Surrogate-model predictions

HfO2 (space group Pca21), Cu on Hf's site next to Fe on Hf's site / surrogate HSE06 / binding energy (positive if they attract) (Cu_Hf(+1) + Fe_Hf(+1) → Cu_Hf–Fe_Hf(+2)): 0.29 eV